Task: estimate the ML-DFT (r2SCAN) result for CaMg4Ir2 (P42/mnm).
Answer: lowest plasmon excitation energy 9.2 eV

Q: What does ML-r²SCAN+SOC give for Tc₂AcO₈H (P3̄m1)?
A: The spin-splitting coefficient α for conduction electrons is 0.0000 eV Å.

Q: What does ML-DFT (r2SCAN) give for Sn₃Ir₂Cu (Amm2)?
A: The lowest energy among non-FM spin configurations, referenced to FM is -1 meV per magnetic atom.

Q: What does ML-HSEsol give for BiTl15Te8S16 (Cm)?
A: The mean atomic volume is 30.1 Å³ per atom.